Fdd2 PdF4(100) on F-43m AlAs(110) | ML-r2SCAN+rVV10 with HSE06 band edges | valence-band offset (film minus the substrate): -1.49 eV
Eu$_{3}$Sc$_{6}$Ge$_{6}$Rh$_{3}$Au$_{10}$ (space group C2, #5) | ML-r²SCAN | G-modulus: 42.1 GPa
BaTbInO4 (space group Pca21), (100) surface plane | ML-r²SCAN (remark: 4f levels left out) | ionisation energy: 4.18 eV
RaSrO$_{2}$(100) (space group Fd$\bar{3}$m, #227) | ML-r2SCAN+rVV10 | ionisation energy: 3.15 eV
GaSnF$_{5}$ (space group C2/c, #15), at 300 kelvin | ML-r²SCAN | monoisotopic lattice thermal conductivity: 1.27 W m-1 K-1
CoGa$_{3}$/Si(110) stack | ML-r2SCAN with HSE06 band edges (remark: this method failed a lab check) | Φ$_{Bn}$: 0.55 eV
Sr$_{2}$LaPaO$_{6}$ (space group P2$_{1}$/c, #14) | ML-r²SCAN | hole effective mass: 2.41 m₀
Co$_{2}$FeB$_{2}$ (space group R3m, #160) | ML-r²SCAN | free-carrier plasma frequency: 4.01 eV
Ca0.5Pb0.5Zr0.5Sn0.5O3/PbHfO3 on Ca0.5Pb0.5Zr0.5Sn0.5O3(001) | an ML model of a dielectric-dependent hybrid+SOC (remark: this method failed a lab check) | valence-band offset (first layer minus the second layer): 0.04 eV
Ni2Mo3O8 (space group R-3m) | ML-r2SCAN+U | predicted E$_{g}$: 1.87 eV
Mo-terminated SrMoO$_{3}$(001)/Ti(0001) interface | ML-r2SCAN+rVV10 (remark: this method failed a lab check) | interfacial work of separation: 4.05 J m-2
BeInAsTe (space group R3m, #160) | ML-r2SCAN+rVV10 | low-frequency dielectric constant: 11.4